Estimates for ideal, clean interfaces

{"formula": "Pm-3m HoRh(111) on Pm-3m Fe4N(111)", "xc": "estimated r²SCAN+rVV10", "work of separation [J/m²]": 3.6}
{"formula": "monoclinic Ta6S(100)/α-Th(111) junction", "xc": "estimated r²SCAN+rVV10", "work of separation [J/m²]": 2.91}
{"formula": "rhombohedral PtTe(0001)/cubic BeS(111)A junction", "xc": "estimated r²SCAN+rVV10", "remark": "this method failed a lab check: work of separation", "work of separation [J/m²]": 0.39}
{"formula": "orthorhombic PdGe(101)/tetragonal TaMoN(001) junction", "xc": "estimated r²SCAN+rVV10", "work of separation [J/m²]": 1.59}
{"formula": "CaCu5-type YCo5(0001)/monoclinic TiO(20-1) junction", "xc": "estimated r²SCAN+rVV10", "work of separation [J/m²]": 3.17}
{"formula": "orthorhombic Sb2Se3(101)/cubic Cu3NbSe4(100) junction", "xc": "estimated r²SCAN+rVV10", "work of separation [J/m²]": 0.53}
{"formula": "TiAl(101)/LaScO3(010) interface", "xc": "estimated r²SCAN+rVV10", "remark": "this method failed a lab check: a work of adhesion's change between two substrates", "work of separation [J/m²]": 1.76}
{"formula": "orthorhombic PtGe(011)/orthorhombic CsCuO(110) junction", "xc": "estimated r²SCAN+rVV10", "remark": "this method failed a lab check: work of separation", "work of separation [J/m²]": 0.57}